Machine-learning estimates, not calculations

| Crystal | Theory | Remark | Work of interfacial separation [J m-2] |
|---|---|---|---|
| tetragonal Ag2BaGeS4(001) with a tetragonal Nb5Se4(110) overlayer | ML-estimated r2SCAN+rVV10 | this method failed a lab check: work of separation | 0.64 |
| cubic palladium diantimonide (100) with a cubic YPt3(100) overlayer | ML-estimated r2SCAN+rVV10 | - | 2.68 |